Approximate values from a learned model for known or invented materials

Y4Sc3S8 (I4/mmm), (001) surface plane; ML-RPBE; RPBE adsorption energy of N 0.5 eV
W2Se2C (P63/mmc), (10-10) surface plane; ML-RPBE; energy of adsorption of CO (GGA-RPBE) -1.5 eV
YPdSn (Pnma), (013) surface plane; ML-DFT-r2SCAN; E_ads(S) from r2SCAN -2.5 eV
Sr2PdAuN (P4/mmm), (110) surface; ML-RPBE; RPBE adsorption energy of F -2.0 eV
Ir9Si4B2 (I-42m), (110) surface plane; an ML model of the study of adsorption in HSE06+D4 (starting from r2SCAN+rVV10's structures); energy of adsorption of carbon from D4-corrected HSE06 2.1 eV
Mg3GeC (Pm-3m), (100) surface plane; ML-RPBE; energy of adsorption of OH (GGA-RPBE) -1.4 eV
Y6Fe2Ga (Immm), (110) surface plane; ML-RPBE; energy of adsorption of CH3 (GGA-RPBE) 0.0 eV
MoNi2 (Immm), (105) surface plane; ML-RPBE; RPBE adsorption energy of H -0.6 eV
La4NiGe2SbPt (P4/nmm), (001) surface plane; an ML model of the study of adsorption in HSE06+D4 (starting from r2SCAN's structures); OH adsorption energy (HSE06+D4) -1.0 eV
ScTi2N (Cmmm), (100) surface; ML-BEEF-vdW, on RPBE's structures; BEEF-vdW hydrogen adsorption energy E_ads -1.1 eV
Cu2Mo13 (P-1), (-113) surface; ML-RPBE; RPBE adsorption energy of N -1.6 eV
La5InBi4 (Cmcm), (010) surface; ML-DFT-r2SCAN; E_ads(S) from r2SCAN -2.5 eV